Output of a DFT surrogate for materials that may not exist:

ML-r2SCAN+rVV10 with HSE06 band edges run on TaC (100)–1L SnS2 interface (remark: this method failed a lab check) finished: electron barrier = 0.14 eV
ML-r2SCAN meta-GGA run on amorphous SiO2/HfO2 with an oxide layer of 75% Tb and 25% Ho (remark: a learned potential made the glass; this method failed a lab check; the HfO2 is largely crystalline) finished: threshold shift = -0.396 V